Machine-learning estimates for materials that may not exist (not calculations)

formula; symmetry; case; functional; remark; result
LiTl (100)/CaZn₂P₂ (0001) interface; -; -; ML-r²SCAN+rVV10 with HSE06 band edges; this method failed a lab check; electron injection barrier 0.78 eV
BeInAlSiS₆(101̄0) slab; P3₁, No. 144; from the bulk band edges; ML-r2SCAN; -; ionization potential 6.71 eV
Ca₆BiO₈(331) slab; Fm3̄m, No. 225; -; ML-PBEsol; -; work function φ 3.36 eV
Os (0001)–AlF₃ (011̄2) interface; -; -; ML-r²SCAN+rVV10 with HSE06 band edges; -; electron injection barrier 2.42 eV
β-Al₀.₂₅Ga₁.₇₅O₃/β-Ga₂O₃ (substrate: β-Al₀.₇₅In₀.₅Ga₀.₇₅O₃(2̄01)); -; -; an ML model of a dielectric-dependent hybrid + SOC; this method failed a lab check; Ev(β-Al₀.₂₅Ga₁.₇₅O₃) - Ev(β-Ga₂O₃) 0.00 eV
a-Ge₀.₄₄Se₀.₄₃S₀.₁₃; -; -; ML-HSE06; a learned potential made the glass; estimated energy gap excluding band tails 2.06 eV
NaLaHf₂N₄; Cmcm, No. 63; -; ML-r2SCAN; -; conduction-band effective mass 0.46 m0
Y₂Al₁₀CoRh; R3̄m, No. 166; -; ML-r2SCAN; -; shear modulus G 70 GPa
La3BSe6; Cmc21; -; ML-r²SCAN+rVV10; -; conduction-band effective mass 1.14 m0
Mg₃₁NiO₃₂; Pm3̄m, No. 221; -; ML-r²SCAN+U; without LO-TO splitting; highest optical phonon frequency at Γ 612 cm⁻¹
Mg₂ZnIrO₆; P2₁/c, No. 14; point defect V_O⁰, O-rich; ML-r2SCAN; -; E_f 2.63 eV
amorphous silicon zirconium oxynitride (Si₀.₇₃Zr₀.₂₇O₁.₁₀₆N₀.₅₉₆); -; -; ML-r²SCAN with HSE06's shift; "a learned potential made the glass; this method failed a lab check"; estimated Tauc-plot optical bandgap 3.96 eV